Neural-network predictions for known or invented materials.

Calculations on a F atom occupying a Te lattice site (FTe) in ordered CdTe0.875Se0.125 (F-43m) with ML-HSE (remark: further charges may be stable) yield a transition level above valence band (0/-1) of 1.29 eV. With ML-DD-RSH-CAM, we obtain for a Ge atom occupying a P lattice site (GeP) in NaP (P2_12_12_1) (remark: further charges may be stable) a transition level above valence band (0/-1) of 0.74 eV. With ML-r²SCAN with HSE06 band edges, we obtain for Ca vacancy in CaTe2O5 (Pbcn) (remark: further charges may be stable) a transition level above valence band (0/-1) of 0.56 eV. Calculations on a Mg atom occupying a Bi lattice site (MgBi) in SrBiO2Br (Cmcm) with ML-HSE (remark: further charges may be stable) yield a transition level above valence band (0/-1) of 0.86 eV. Calculations on a N atom occupying an O lattice site (NO) in ScAlTeO6 (P-31c) with ML-r²SCAN with HSE06 band edges (remark: further charges may be stable) yield a transition level above valence band (0/-1) of 2.90 eV. Calculations on an O atom occupying a Se lattice site (OSe) in ordered W0.875Mo0.125Se2 (P-6m2) with ML-r²SCAN+rVV10 with HSE06 band edges (remark: further charges may be stable) yield a transition level above valence band (0/-1) of 1.60 eV. With ML-r²SCAN with HSE06 band edges, we obtain for antisite F on the O sublattice (FO) in Rb2Bi2(SeO3)3F2 (Cm) (remark: further charges may be stable) a transition level above valence band (0/-1) of 2.66 eV. With ML-HSE, we obtain for a Mo atom occupying a Sb lattice site (MoSb) in BaSb2B2O7 (R32) (remark: further charges may be stable) a transition level above valence band (0/-1) of 3.61 eV. Calculations on interstitial N in BN (F-43m) with ML-DD-RSH-CAM (remark: further charges may be stable) yield a transition level above valence band (0/-1) of 3.68 eV. Calculations on interstitial O in Al7FeO12 (P6122) with ML-r²SCAN with HSE06 band edges (remark: further charges may be stable) yield a transition level above valence band (0/-1) of 2.85 eV. Calculations on a Cl atom occupying an O lattice site (ClO) in AlSiO3 (P-31m) with ML-HSE (remark: further charges may be stable) yield a transition level above valence band (0/-1) of 5.05 eV. Calculations on a Mn atom occupying an Al lattice site (MnAl) in TlAlGeS3 (P2_1/m) with ML-r²SCAN with HSE06 band edges (remark: further charges may be stable) yield a transition level above valence band (0/-1) of 0.24 eV. With ML-DD-RSH-CAM, we obtain for a N atom occupying an O lattice site (NO) in KLi6Ta5O16 (P-1) (remark: further charges may be stable) a transition level above valence band (0/-1) of 3.21 eV. With ML-DD-RSH-CAM, we obtain for an In atom occupying a Sn lattice site (InSn) in SnTe2 (P2_1/c) (remark: further charges may be stable) a transition level above valence band (0/-1) of 0.17 eV. With ML-r²SCAN with HSE06 band edges, we obtain for a P atom occupying a S lattice site (PS) in Na2S (Fm-3m) (remark: further charges may be stable) a transition level above valence band (0/-1) of 2.23 eV. With ML-HSE, we obtain for the K vacancy (VK) in K2USb2Se6 (C2/m) (remark: further charges may be stable) a transition level above valence band (0/-1) of 0.22 eV.